Neural-network predictions (not simulated directly):

Compound, Symmetry, Theory, Interband contribution to ε_2 at 1.5 eV
AsFePdSc, "F-43m, #216", ML-r²SCAN, 22
Al3Co3Cu8Nb2Pd2, "P312, #149", ML-r²SCAN, 32
Zr8Nb8SiPb2, Pmmn, ML-r²SCAN, 31
Nd6Be23C, Fm-3m, ML-r²SCAN, 23
Al3Fe3Cu57Ge5, Cmmm, ML-r²SCAN, 22
La2P2Pd, "P63/mmc, #194", ML-r²SCAN, 14
Cu9Si6WY2, "P-4, #81", ML-r²SCAN, 22
Ga3In3Mo2Ni4Rh2, "Imm2, #44", ML-r²SCAN, 28
Mg8Al2Ga5Rh5, P-1, ML-r²SCAN, 20
Sc3FeO, Cmmm, ML-r²SCAN, 20
AcPd6Si6, Ibam, ML-r²SCAN, 23
BiGaRhSc2, "C2/m, #12", ML-r²SCAN, 20
Cu5ScZn7, "Imm2, #44", ML-r²SCAN, 21
RhSc2, "R-3m, #166", ML-r²SCAN, 22
Sr3CoIn3Si2, P-62m, ML-r²SCAN, 27
CoCu3Fe7Pt21, "P4/nmm, #129", ML-r²SCAN, 39
AlSrTa, "Pnma, #62", ML-r²SCAN, 21
W2IrGa, Pmmm, ML-r²SCAN, 26
Ir3InAl2, P4/mmm, ML-r²SCAN, 16
Co3GaY2, "P-3m1, #164", ML-r²SCAN, 26
Al20Zn3Ga16Ge2, R-3, ML-r²SCAN, 55
Co4IrNb, "F-43m, #216", ML-r²SCAN, 35
Ba2PdSb4Zn3, "P-4m2, #115", ML-r2SCAN+rVV10, 10
Ge2Hf3Ir3Sn, "P-62m, #189", ML-r²SCAN, 19